Task: estimate the ML-HSE06+SOC result for the junction between Si₀.₇₁₈₇₅Ge₀.₂₈₁₂₅ and Si₀.₄₀₆₂₅Ge₀.₅₉₃₇₅, coherently strained to (001)-oriented Ge (remark: this method failed a lab check).
Answer: hole barrier from the first layer into the second layer -0.15 eV

Q: What does ML-HSE06 hybrid DFT give for monoclinic BaCaMoF₇ in P2₁/c?
A: The ε_∞ is 2.32.

Task: estimate the ML-r2SCAN+rVV10 result for the niobium disulfide–1L-SnSe interface.
Answer: rigid work of separation 0.49 J/m^2

Task: estimate the ML-r2SCAN+rVV10 result for rhombohedral TaNbBi₄Te₄ in R32.
Answer: ΔE_f -0.18 eV/atom

Q: What does ML-r2SCAN meta-GGA give for tetragonal Sc₅Ni₂₄As₁₃ in P4̄?
A: The estimated energy gap is 0.00 eV.

Q: What does ML-r2SCAN meta-GGA give for monoclinic Ta₅SbSe₃(311̄) surface in Cm?
A: The E_vac − E_F is 3.81 eV.

Task: estimate the ML-HSEsol result for trigonal Cs₁₆K₇NaRh₈Cl₄₈ in P3̄m1.
Answer: estimated energy gap 3.21 eV

Task: estimate the ML-HSE06 hybrid DFT result for an Ag vacancy in tetragonal AgCu₂PSe₄ in I4̄2m (remark: further charges may be stable).
Answer: acceptor ionization energy (1-/0) 0.04 eV